Machine-learning estimates, not calculations

With ML-estimated r2SCAN+rVV10, we obtain for P4mm BaTiO3(100) on Ama2 Sr2SnS4(010) an ideal work of separation (W_sep) of 0.9 J/m2. With ML-estimated r2SCAN+rVV10, we obtain for an orthorhombic SrSn(010)/trigonal NiTe2(0001) stack an ideal work of separation (W_sep) of 1.04 J/m2. With ML-estimated r2SCAN+rVV10, we obtain for a cubic LaMg(110)/cubic Ca3SnO(110) stack (remark: this method failed a lab check: work of separation) an ideal work of separation (W_sep) of 0.91 J/m2. With ML-estimated r2SCAN+rVV10, we obtain for I4/mcm W5Si3(110) on R-3m PtCoO2(0001) an ideal work of separation (W_sep) of 6.53 J/m2. Calculations on a tetragonal CdZnTe2(112) [zincblende (110)]/cubic InAs(100) stack with ML-estimated r2SCAN+rVV10 yield an ideal work of separation (W_sep) of 0.66 J/m2. Calculations on a hexagonal LiPd(10-11)/cubic Ca3SnO(110) stack with ML-estimated r2SCAN+rVV10 (remark: this method failed a lab check: work of separation) yield an ideal work of separation (W_sep) of 1.19 J/m2. With ML-estimated r2SCAN+rVV10, we obtain for R-3m Ti5Al2C3(0001) on P63/mcm Sc5Ge3(0001) an ideal work of separation (W_sep) of 3.41 J/m2. Calculations on a rhombohedral PdCoO2(01-15)/cubic Fe3Al(100) stack with ML-estimated r2SCAN+rVV10 yield an ideal work of separation (W_sep) of 4.26 J/m2. Calculations on Pnma YCuS2(100) on Pmn21 Cu3AsS4(110) with ML-estimated r2SCAN+rVV10 yield an ideal work of separation (W_sep) of 0.37 J/m2. With ML-estimated r2SCAN+rVV10, we obtain for a tetragonal Hf2Si(101)/TiSi2(001) (Fddd) stack an ideal work of separation (W_sep) of 3.27 J/m2. With ML-estimated r2SCAN+rVV10, we obtain for a hexagonal Be(0001)/tetragonal Ti2N(111) stack an ideal work of separation (W_sep) of 3.63 J/m2. With ML-estimated r2SCAN+rVV10, we obtain for a NiAl(110) coating on Bi2O3(010) (remark: this method failed a lab check: a work of adhesion's change between two substrates) a separation work of 0.87 J/m2. Calculations on a tetragonal W5Si3(110)/hexagonal NbGe2(10-10) stack with ML-estimated r2SCAN+rVV10 yield an ideal work of separation (W_sep) of 3.51 J/m2. With ML-estimated r2SCAN+rVV10, we obtain for a Li(110) coating on Li3PO4(110) (remark: this method failed a lab check: a work of adhesion's change between two substrates) a separation work of 0.72 J/m2. Calculations on a tetragonal HfSiS(001)/hexagonal Co(0001) stack with ML-estimated r2SCAN+rVV10 yield an ideal work of separation (W_sep) of 1.8 J/m2. With ML-estimated r2SCAN+rVV10, we obtain for a cubic Mo3Si(100)/monoclinic Nb2Se3(10-1) stack an ideal work of separation (W_sep) of 1.95 J/m2. With ML-estimated r2SCAN+rVV10, we obtain for P-421c Pd4Se(100) on I4/mmm SnF4(001) (remark: this method failed a lab check: work of separation) an ideal work of separation (W_sep) of 0.52 J/m2. Calculations on P63/mmc Dy(0001) on Cmcm CaSO4(100) with ML-estimated r2SCAN+rVV10 (remark: this method failed a lab check: work of separation) yield an ideal work of separation (W_sep) of 1.17 J/m2. Calculations on P6222 NbSi2(0001) on R-3c Al2O3(0001) with ML-estimated r2SCAN+rVV10 (remark: this method failed a lab check: work of separation) yield an ideal work of separation (W_sep) of 1.57 J/m2. Calculations on Cmmm Ta5B6(111) on Fm-3m ErAs(100) with ML-estimated r2SCAN+rVV10 yield an ideal work of separation (W_sep) of 2.28 J/m2. Calculations on a rhombohedral Bi2Te3(0001)/cubic CuCl(110) stack with ML-estimated r2SCAN+rVV10 yield an ideal work of separation (W_sep) of 0.27 J/m2. With ML-estimated r2SCAN+rVV10, we obtain for a cubic Pt(111)/cubic Cs2PtCl6(111) stack (remark: this method failed a lab check: work of separation) an ideal work of separation (W_sep) of 0.63 J/m2. Calculations on a cubic TmNiSb(100)/cubic RuTe2(100) stack with ML-estimated r2SCAN+rVV10 yield an ideal work of separation (W_sep) of 1.77 J/m2. With ML-estimated r2SCAN+rVV10, we obtain for a hexagonal Ti5Si3(0001)/rhombohedral RbTbSe2(0001) stack (remark: this method failed a lab check: work of separation) an ideal work of separation (W_sep) of 0.52 J/m2.